Estimates for ideal, clean interfaces

| Compound | Theory | Remark | Interface separation energy [J/m^2] |
|---|---|---|---|
| Fd-3m SrPd2(100) on R-3m KLuS2(0001) | ML-estimated r2SCAN+rVV10 | this method failed a lab check: work of separation | 0.98 |
| Cu(110) deposited on Ni2Ge(100) | ML-estimated r2SCAN+rVV10 | - | 3.01 |
| cubic TaN(100) deposited on ThS2(100) | ML-estimated r2SCAN+rVV10 | this method failed a lab check: work of separation | 1.37 |
| RbCl(100) deposited on P(010) | ML-estimated r2SCAN+rVV10 | - | 0.24 |